Rough figures, taken from calculations and perturbed at random.

The approximate r²SCAN data give the barrier to migration along the (0 0 1) plane for Ni_i diffusion in bulk 2H-molybdenum disulfide (net charge 0) as about 1.43 eV.
The approximate HSE06+SOC value of the valence band step from InAs0.9375Sb0.0625 to GaAs0.1875Sb0.8125 for the GaAsSb (81.25% Sb)/InAsSb (6.25% Sb) heterojunction, (001) orientation, at the in-plane lattice constant of GaSb is about 0.47 eV.
According to approximate HSE, the valence band step from InP to In0.5Al0.5As for the In0.5Al0.5As/InP(001) interface equals 0.2 eV.
The approximate r2SCAN (VASP, relaxed) result for the change in n-type Schottky barrier height of the Sb-on-Ge defect in atomic layer 4 (site 3, next to 3 Ge and 1 Si atoms) of the Si0.5Ge0.5/amorphous Ti0.50(Si,Ge)0.50 junction, sample 3 is about -0.50 eV.
The entry for a Ga-for-Hf substitution complexed with a Ga-for-Hf substitution in HZO (HfZrO4) (Pc, No. 7, an ordered alloy) records the approximate HSE metastable (2-/3-) CTL below the CBM as 0.18 eV.
Applied to Be substituting for Ge or Si at the Ge/Si(001) heterointerface (1.69×10¹⁴ per cm²), approximate HSE gives the impurity energy at the interface relative to the Ge interior as about 0.27 eV.
Approximate r2SCAN+rVV10 with HSE06 band edges | a hexagonal SrTa4O11(11-20)/tetragonal CdGeAs2(100) stack | conduction band step from CdGeAs2 to SrTa4O11 | about 0.5 eV
Evaluating the metastable (6+/5+) CTL below the CBM for a Mo-for-In substitution complexed with a N-for-O substitution in bixbyite indium oxide with approximate HSE gives 2.3 eV.
Note on a vacancy of O next to interstitial H in theta-Al2O3 (C2/m) (remark: the atom fills the vacancy): (3+/1+) CTL below the CBM with approximate HSE is about 4.1 eV.
